At the ML-r²SCAN level, V3Mn4Co (space group P-3m1) shows a maximum Drude plasma frequency of 3.35 eV. According to ML-r²SCAN, Ir7Mn5Y (space group Cm, monoclinic) has a maximum Drude plasma frequency of 2.81 eV. At the ML-r²SCAN level, CuPt2Zn4 (space group R-3m, rhombohedral) shows a maximum Drude plasma frequency of 6.98 eV. According to ML-r²SCAN, Ni4Si8Y (space group I4/mmm, tetragonal) has a maximum Drude plasma frequency of 4.61 eV. At the ML-r²SCAN level, As2CaZn (space group Cmcm, orthorhombic) shows a maximum Drude plasma frequency of 6.52 eV. According to ML-r²SCAN, Co5Fe5C4 (space group P1) has a maximum Drude plasma frequency of 2.45 eV. According to ML-r²SCAN, Au6RuY2 (space group C2/m, monoclinic) has a maximum Drude plasma frequency of 4.02 eV. At the ML-r²SCAN+rVV10 level, AuBaBi2Cu (space group P2_1/m, monoclinic) shows a maximum Drude plasma frequency of 4.60 eV. At the ML-r²SCAN level, LaHf2Pt2 (space group I4/mmm) shows a maximum Drude plasma frequency of 4.67 eV. According to ML-r²SCAN, AlAu3Pt2 (space group Pmmn, orthorhombic) has a maximum Drude plasma frequency of 6.31 eV. According to ML-r²SCAN, CaCu4In2Mg (space group R-3m, rhombohedral) has a maximum Drude plasma frequency of 6.83 eV. According to ML-r²SCAN, PPdSm (space group Pnma, orthorhombic) has a maximum Drude plasma frequency of 0.75 eV. At the ML-r²SCAN level, Co2Ni3Rh2 (space group C2/m) shows a maximum Drude plasma frequency of 5.34 eV. At the ML-r²SCAN level, MgRuY2 (space group Pnma, orthorhombic) shows a maximum Drude plasma frequency of 2.35 eV. According to ML-r²SCAN, CoGa2LaNi (space group P4/nmm, tetragonal) has a maximum Drude plasma frequency of 2.99 eV. At the ML-r²SCAN level, Y5Ru4Ir (space group P4/mmm) shows a maximum Drude plasma frequency of 6.25 eV. According to ML-r²SCAN, In2MoPt2Si (space group Pmc2_1, orthorhombic) has a maximum Drude plasma frequency of 3.87 eV. According to ML-r²SCAN, Al5Cu2Ag6Sn2 (space group Pmmn) has a maximum Drude plasma frequency of 6.05 eV. According to ML-r²SCAN, Sm2Ga3Ge (space group Pmm2) has a maximum Drude plasma frequency of 4.26 eV. At the ML-r²SCAN+rVV10 level, Bi5Y (space group Cmmm, orthorhombic) shows a maximum Drude plasma frequency of 5.88 eV. At the ML-r²SCAN level, CuMg (space group Pmmn, orthorhombic) shows a maximum Drude plasma frequency of 8.12 eV. According to ML-r²SCAN, B6Co12Cr6In5Ru3Si3 (space group P1, triclinic) has a maximum Drude plasma frequency of 2.00 eV. At the ML-r²SCAN level, CGe2Sr6 (space group P2_1/c, monoclinic) shows a maximum Drude plasma frequency of 0.97 eV. According to ML-r²SCAN, CaFeAl9 (space group P63/mmc) has a maximum Drude plasma frequency of 4.11 eV.